ML-r²SCAN+rVV10 gives C6H18F4P2Re [P21/c] a hole density of states mass of 15 m_e.
ML-r²SCAN predicts that YbSiO3 [C2/c, #15] has a cohesive energy of 6.2 eV/atom.
ML-r²SCAN gives LiPbPO4 [Pna21] a Young's modulus of 70 GPa.
ML-r²SCAN gives SRu7 [P-6m2] a highest plasma frequency of 5.8 eV.
ML-r²SCAN+rVV10 predicts that CsSc3CCl6 [P6_3/mcm, #193] has a distance to the next valence band of 0.03 eV.
ML-r²SCAN gives Ca3NbMg2 [Cmmm] a bulk over shear modulus of 1.8.
ML-r²SCAN gives Ca5PdSb4 [P4/mmm] a plasmonic quality −ε1/ε2 at 633 nm of 0.4.
ML-r²SCAN gives BaHgGeO4 [Ama2, #40] a r2SCAN gap without the coupling of 2.3 eV.